Q: What does ML-r2SCAN+rVV10 give for Ni (001) in contact with SrMoO₃ (110) (remark: this method failed a lab check)?
A: The interfacial work of adhesion (bounded above by 2γ of the metal) is 2.40 J m-2.

Task: estimate the ML-r2SCAN+SOC result for HgCdSi2As4 (P2221).
Answer: linear-in-k valence-band spin-splitting parameter 0.2499 eV Å

Task: estimate the ML-r2SCAN shifted to the HSE06 gap result for ScTaO₄ (I4₁/a).
Answer: ideal PCE at 0.5 μm absorber thickness (direct transitions only) 0.0 %

Q: What does ML-r2SCAN give for Al₇GaPt₄Pb₂O₂₂ (P6₃mc)?
A: The electron effective mass along [001] is 3.6 m_0.